Machine-learning estimates, not calculations

Calculations on a Pt₃Ge (211)/VIr₃ (110) stack with estimated r2SCAN+rVV10 yield a work per unit area to separate the interface into two free surfaces of 4.6 J/m^2.

With estimated r2SCAN+rVV10, we obtain for a BaNb₄O₆ (100)/cubic CuI (100) stack (remark: this method failed a lab check: work of separation) a work per unit area to separate the interface into two free surfaces of 1.2 J/m^2.

With estimated r2SCAN+rVV10, we obtain for a Pd₂Ge (10-10)/ZrPtGe (001) stack a work per unit area to separate the interface into two free surfaces of 3.1 J/m^2.

With estimated r2SCAN+rVV10, we obtain for a TaO₂ (100)/BeAl₂O₄ (101) stack (remark: this method failed a lab check: work of separation) a work per unit area to separate the interface into two free surfaces of 2.3 J/m^2.

Calculations on a ScPt₃ (111)/Ba₃P₂O₈ (0001) stack with estimated r2SCAN+rVV10 (remark: this method failed a lab check: work of separation) yield a work per unit area to separate the interface into two free surfaces of 0.9 J/m^2.

Calculations on a RbNdO₂ (0001)/CaCrO₄ (100) stack with estimated r2SCAN+rVV10 yield a work per unit area to separate the interface into two free surfaces of 0.7 J/m^2.

With estimated r2SCAN+rVV10, we obtain for a MgB₂ (10-11)/TbZn (110) stack a work per unit area to separate the interface into two free surfaces of 2.4 J/m^2.

With estimated r2SCAN+rVV10, we obtain for an YB₄ (001)/LiZn (100) stack a work per unit area to separate the interface into two free surfaces of 3.2 J/m^2.

Calculations on a CdP₂ (100)/Ca₃Ti₂O₇ (110) stack with estimated r2SCAN+rVV10 yield a work per unit area to separate the interface into two free surfaces of 0.8 J/m^2.

With estimated r2SCAN+rVV10, we obtain for a Zr₂Ni (110)/Ti₂O (01-11) stack a work per unit area to separate the interface into two free surfaces of 3.2 J/m^2.

With estimated r2SCAN+rVV10, we obtain for I-42m V3S(110) on P63/mmc Ta4AlC3(0001) a work per unit area to separate the interface into two free surfaces of 3.6 J/m^2.

With estimated r2SCAN+rVV10, we obtain for Pt₃Sn (111)/brookite-structured TiO₂ (110) (remark: this method failed a lab check: a work of adhesion's change between two substrates) a reversible work per unit area to separate the interface into two free surfaces of 0.9 J/m^2.